# ML estimates (not simulated directly)

ML-HSE06 with spin–orbit coupling gives the interface of gallium arsenide with HgₓMg₁₋ₓS (x = 0.375) on a (001) InP substrate (remark: this method failed a lab check) a valence band offset of GaAs with respect to Hg₀.₃₇₅Mg₀.₆₂₅S of 1.52 eV.
ML-HSE06 with spin–orbit coupling gives GaAs0.9375Sb0.0625/In0.125Al0.5Ga0.375As on AlAs0.6875Sb0.3125(001) (remark: this method failed a lab check) a valence band offset of GaAs₀.₉₃₇₅Sb₀.₀₆₂₅ with respect to In₀.₁₂₅Al₀.₅Ga₀.₃₇₅As of 0.37 eV.
ML-HSE06 with spin–orbit coupling predicts that the interface of InₓGa₁₋ₓN (x = 0.375) with AlₓGa₁₋ₓN (x = 0.5) on a (0001) Al₀.₄₃₇₅Ga₀.₅₆₂₅N substrate (remark: this method failed a lab check) has a valence band offset of In₀.₃₇₅Ga₀.₆₂₅N with respect to Al₀.₅Ga₀.₅N of 0.83 eV.
ML-HSE06 with spin–orbit coupling predicts that ZnS0.0625Te0.9375/In0.125Al0.875As0.125P0.0625Sb0.8125 on GaAs(110) (remark: this method failed a lab check) has a valence band offset of ZnS₀.₀₆₂₅Te₀.₉₃₇₅ with respect to In₀.₁₂₅Al₀.₈₇₅As₀.₁₂₅P₀.₀₆₂₅Sb₀.₈₁₂₅ of -0.47 eV.
ML-HSE06 with spin–orbit coupling predicts that the interface of indium arsenide with AlₓGa₁₋ₓAs (x = 0.6875) on a (001) GaSb substrate (remark: this method failed a lab check) has a valence band offset of InAs with respect to Al₀.₆₈₇₅Ga₀.₃₁₂₅As of 0.01 eV.
ML-HSE06 with spin–orbit coupling predicts that Si0.375Ge0.625/Zn0.8125Cd0.1875Se on Ge(001) (remark: this method failed a lab check) has a valence band offset of Si₀.₃₇₅Ge₀.₆₂₅ with respect to Zn₀.₈₁₂₅Cd₀.₁₈₇₅Se of 1.18 eV.
ML-HSE06 with spin–orbit coupling gives the interface of CdₓMg₁₋ₓSe (x = 0.875) with AlAs₁₋ₓSbₓ (x = 0.3125) on a (110) GaSb substrate (remark: this method failed a lab check) a valence band offset of Cd₀.₈₇₅Mg₀.₁₂₅Se with respect to AlAs₀.₆₈₇₅Sb₀.₃₁₂₅ of -1.12 eV.
ML-HSE06 with spin–orbit coupling gives the interface of magnesium selenide with In₀.₅₆₂₅Al₀.₄₃₇₅As₀.₇₅Sb₀.₂₅ on a (001) GaSb substrate (remark: this method failed a lab check) a valence band offset of MgSe with respect to In₀.₅₆₂₅Al₀.₄₃₇₅As₀.₇₅Sb₀.₂₅ of -1.82 eV.
ML-HSE06 with spin–orbit coupling gives the interface of aluminum antimonide with cadmium selenide on a (001) AlSb substrate (remark: this method failed a lab check) a valence band offset of AlSb with respect to CdSe of 1.08 eV.
ML-HSE06 with spin–orbit coupling gives the interface of magnesium selenide with Al₀.₃₁₂₅Ga₀.₆₈₇₅As₀.₉₃₇₅Sb₀.₀₆₂₅ on a (001) In₀.₈₁₂₅Al₀.₁₈₇₅As substrate (remark: this method failed a lab check) a valence band offset of MgSe with respect to Al₀.₃₁₂₅Ga₀.₆₈₇₅As₀.₉₃₇₅Sb₀.₀₆₂₅ of -1.91 eV.
ML-HSE06 with spin–orbit coupling predicts that Al0.1875Ga0.8125Sb/InAs0.0625P0.4375Sb0.5 on GaSb(001) (remark: this method failed a lab check) has a valence band offset of Al₀.₁₈₇₅Ga₀.₈₁₂₅Sb with respect to InAs₀.₀₆₂₅P₀.₄₃₇₅Sb₀.₅ of 0.19 eV.
ML-HSE06 with spin–orbit coupling predicts that the interface of InₓGa₁₋ₓAs (x = 0.0625) with gallium arsenide on a (001) GaAs substrate (remark: this method failed a lab check) has a valence band offset of In₀.₀₆₂₅Ga₀.₉₃₇₅As with respect to GaAs of 0.03 eV.
ML-HSE06 with spin–orbit coupling gives the interface of AlₓGa₁₋ₓSb (x = 0.9375) with InP₁₋ₓSbₓ (x = 0.3125) on a (001) In₀.₃₁₂₅Ga₀.₆₈₇₅Sb substrate (remark: this method failed a lab check) a valence band offset of Al₀.₉₃₇₅Ga₀.₀₆₂₅Sb with respect to InP₀.₆₈₇₅Sb₀.₃₁₂₅ of 0.00 eV.
ML-HSE06 with spin–orbit coupling gives the interface of MgₓZn₁₋ₓO (x = 0.0625) with MgₓZn₁₋ₓO (x = 0.125) on a (0001) GaN substrate (remark: this method failed a lab check) a valence band offset of Mg₀.₀₆₂₅Zn₀.₉₃₇₅O with respect to Mg₀.₁₂₅Zn₀.₈₇₅O of 0.05 eV.
ML-HSE06 with spin–orbit coupling predicts that the interface of zinc telluride with GaAs₁₋ₓSbₓ (x = 0.9375) on a (001) GaSb substrate (remark: this method failed a lab check) has a valence band offset of ZnTe with respect to GaAs₀.₀₆₂₅Sb₀.₉₃₇₅ of -0.71 eV.
ML-HSE06 with spin–orbit coupling gives In0.5Al0.5P/In0.125Ga0.875As on InP(110) (remark: this method failed a lab check) a valence band offset of In₀.₅Al₀.₅P with respect to In₀.₁₂₅Ga₀.₈₇₅As of -0.68 eV.